Machine-learning estimates, not calculations

Mobile interstitial Ta with charge 0 in monoclinic ZrO2 was studied in estimated r2SCAN, where its hopping barrier for long-range diffusion equals 2.7 eV.

The nearest-neighbour pair of one Be atom in an interstitial position and a vacancy on the O sublattice in rutile SnO2 (space group P42/mnm) was studied in ML-estimated HSE06 (remark: shallow levels aren't counted), where its +4/+2 thermodynamic level below the CBM equals 1.34 eV.

A complex of Cl at a S site and P replacing a W atom in 2H-WS2 was studied in ML-HSE06, where its binding energy for E_F pinned at the conduction band's bottom equals 0.55 eV.

Within estimated HSE06, the -1 state of N_O bound to a nearest-neighbour O vacancy in polar orthorhombic HfO2 is found to have a migration barrier of 3.02 eV.

Fluorine in place of one sulfur atom paired with a Nb_Mo substitution in 2H-MoS2 (space group P63/mmc) was studied in surrogate HSE06, where its binding energy (positive if they attract) (F_S(0) + Nb_Mo(-1) → F_S–Nb_Mo(-1)) equals 0.27 eV.

Ag_Ti + V_Ti complex in TiC (rock-salt) was studied in ML-r2SCAN, where its migration barrier equals 4.98 eV.

A nearest-neighbor pair of Mo on the Ga site and F at a N site in wurtzite GaN was studied in ML-estimated HSE06, where its binding energy for F_N(0) + Mo_Ga(+1) → F_N–Mo_Ga(+1) equals 0.98 eV.

Within surrogate HSE06, the Li_In-N_O complex in bixbyite In2O3 is found to have a pair binding energy (Li_In(-2) + N_O(+3) → Li_In–N_O(+1)) of 3.75 eV.